Formula & Space group & System & Functional & Remark & E_vac − E_VBM [eV] \\
\hline
Na2BaSiO4 & Pnma & (111) surface, from the bulk band edges & ML-r²SCAN & - & 3.99 \\
Mn2HF3 & C2/m, monoclinic & (001)-oriented surface, from the bulk band edges & ML-HSE & - & 6.49 \\
Ho2O2S & P-3m1, trigonal & (10-11)-oriented surface, from the bulk band edges & ML-r²SCAN & 4f levels left out & 5.76 \\
Cs2TeI6 & Fm-3m & (111) surface, from the bulk band edges & ML-HSE & - & 6.03 \\
HoSeO3F & P21/c, monoclinic & (111)-oriented surface, from the bulk band edges & ML-HSE & 4f levels left out & 7.86 \\
BiBaO2F & Cmcm, orthorhombic & (010)-oriented surface, from the bulk band edges & ML-r²SCAN & - & 5.27 \\
Sb2SeS2 & P21/c, monoclinic & (100)-oriented surface, from the bulk band edges & ML-r2SCAN+rVV10 & - & 5.50 \\
CaAgCoF6 & Pca21 & (100) surface, from the bulk band edges & ML-HSE & - & 7.97 \\
AuCu2RbS2 & C2/m, monoclinic & (010)-oriented surface, from the bulk band edges & ML-r2SCAN+rVV10 & - & 4.44 \\
SnS & Pnma, orthorhombic & (101)-oriented surface, from the bulk band edges & ML-r2SCAN+rVV10 & - & 4.75 \\
SrFe2P2O7F2 & Pmmn, orthorhombic & (001)-oriented surface, from the bulk band edges & ML-HSE & - & 5.85 \\
AlCd2AgTe4 & I-42m, tetragonal & (001)-oriented surface, from the bulk band edges & ML-r²SCAN & - & 5.26 \\
PbMoO4 & P2/c & (111) surface, from the bulk band edges & ML-r²SCAN & - & 6.94 \\
SnSr2Se3S3 & R-3, rhombohedral & (10-14)-oriented surface, from the bulk band edges & ML-HSE & - & 5.51 \\
Sc2O3 & Pbcn, orthorhombic & (021)-oriented surface, from the bulk band edges & ML-r²SCAN & - & 6.66 \\
K2Lu2B2P4O18H2 & P-1, triclinic & (100)-oriented surface, from the bulk band edges & ML-r²SCAN & - & 7.48 \\
Na4P2S6·4H2O & P21/c, monoclinic & (010)-oriented surface, from the bulk band edges & ML-HSE & - & 5.72 \\
Al2TeS4 & I4/m, tetragonal & (310)-oriented surface, from the bulk band edges & ML-HSE & - & 6.50 \\
TiBaO3 & P63/mmc, hexagonal & (10-12)-oriented surface, from the bulk band edges & ML-HSE & - & 6.43 \\
Nb2MgO6 & C2221, orthorhombic & (001)-oriented surface, from the bulk band edges & ML-HSE & - & 8.14 \\
Na2SO4 & Fddd & (111) surface, from the bulk band edges & ML-HSE & - & 6.43 \\
Sr3Ga2O6 & I4/mmm & (101) surface, from the bulk band edges & ML-HSE & - & 5.45 \\
Mg2NBr & R-3m, rhombohedral & (0001)-oriented surface, from the bulk band edges & ML-HSE & - & 6.61 \\
Ho3PrS6 & P21/m, monoclinic & (001)-oriented surface, from the bulk band edges & ML-r²SCAN & 4f levels left out & 5.22 \\